Machine-learning estimates, not calculations

Compound  Theory  Remark  Work of separation [J/m^2]
ZnAl2O4(001) (spinel structure) covered by Ni(001)  ML-estimated r²SCAN+rVV10  this method failed a lab check: a work of adhesion's change between two substrates  1.57
Mg2GeO4(111) on top of BaZnO2(0001)  ML-estimated r²SCAN+rVV10  -  2.09
Pd(100) on top of NdCd(111)  ML-estimated r²SCAN+rVV10  -  3.92
PdHg(110) on top of SrMg2Bi2(10-11)  ML-estimated r²SCAN+rVV10  this method failed a lab check: work of separation  1.05
Cmce Ba5Sb4(201) on P-4m2 InGaSb2(100) [zincblende (110)]  ML-estimated r²SCAN+rVV10  -  0.98
Fm-3m TaN(100) on P42/mnm GeO2(100)  ML-estimated r²SCAN+rVV10  this method failed a lab check: work of separation  2.39
ZrO2(111) (baddeleyite structure) covered by Pd(001)  ML-estimated r²SCAN+rVV10  this method failed a lab check: a work of adhesion's change between two substrates  1.27
PtS2(0001) on top of PbS(100)  ML-estimated r²SCAN+rVV10  -  0.4
YB-terminated YB2(11−21) (aluminium diboride structure) covered by AgMg(110)  ML-estimated r²SCAN+rVV10  this method has passed no lab check, and failed one on pairs that react  1.94
Pnma PtGe(011) on P63/mmc Ta2GaC(0001)  ML-estimated r²SCAN+rVV10  -  3.63
DyH2(111) on top of InN(0001)A  ML-estimated r²SCAN+rVV10  this method failed a lab check: work of separation  2.22
PtSi(011) on top of SiTe2(10-10)  ML-estimated r²SCAN+rVV10  -  1.16
Ru(0001) on top of LaRhO3(110)  ML-estimated r²SCAN+rVV10  this method failed a lab check: work of separation  2.52
Immm Ti3B4(001) on Pm-3m NiAl(110)  ML-estimated r²SCAN+rVV10  -  3.18
Nb3B4(001) on top of LaZn5(11-21)  ML-estimated r²SCAN+rVV10  -  3.16
LaPb3(110) on top of Ni2Si(100)  ML-estimated r²SCAN+rVV10  -  2.42
Ti3SiC2(0001) on top of Ta2N(10-10)  ML-estimated r²SCAN+rVV10  -  4.19
TaSi2(10-11) on top of Li2Te(111)  ML-estimated r²SCAN+rVV10  this method failed a lab check: work of separation  0.67
Pm-3n V3Si(110) on Pnma GdScO3(100)  ML-estimated r²SCAN+rVV10  this method failed a lab check: work of separation  2.59
NiSb(10-10) on top of HoTl(110)  ML-estimated r²SCAN+rVV10  -  2.15
CuAu3(110) on top of Cr3C(010)  ML-estimated r²SCAN+rVV10  -  4.26
InGaO3(0001) on top of Ba5Nb4O15(0001)  ML-estimated r²SCAN+rVV10  -  0.58
LaGaO3(100) (orthorhombic perovskite structure) covered by Pd(001)  ML-estimated r²SCAN+rVV10  this method failed a lab check: a work of adhesion's change between two substrates  1.56
AlB2(10-12) on top of Mo3B2(201)  ML-estimated r²SCAN+rVV10  -  3.71